Rough figures, taken from calculations and perturbed at random

| formula | space group | system | functional | remark | result |
|---|---|---|---|---|---|
| ordered ferroelectric HZO | Pc | interstitial F (Fᵢ) diffusion, q = -1 | approximate HSE06 | - | ΔE_m ([0 0 1] direction) 0.74 eV |
| A-type lanthana | - | O vacancy paired with interstitial H | approximate HSE06 | a level of v_O(-1) may be missing | E_bind (positive if bound) for V_O⁻ + Hᵢ⁻ → (V_O–Hᵢ)²⁻ -0.17 eV |
| monoclinic ZrO2 | P21/c | Cl on O's site next to Sr on Zr's site | approximate HSE06 | - | E(-/2-) - E_VBM 5.06 eV |
| bixbyite indium(III) oxide | - | C substituting for O paired with Hf substituting for In | approximate HSE06 | at or just beyond a band edge in HSE06 | E(0/-) - E_VBM 2.86 eV |